crystal  space group  method  compression modulus [GPa]
TiNbGa2  P4/mmm  ML-r²SCAN  143
rhombohedral TaMoW2  R-3  ML-r²SCAN  281
CaNiPt  C2/m  ML-r²SCAN  110
triclinic K2Ca3Si3O10  P-1  ML-r²SCAN  77